ML-r²SCAN gives tetragonal MgPtZnGe2 (I-4m2, No. 119) an estimated band gap of 0.00 eV.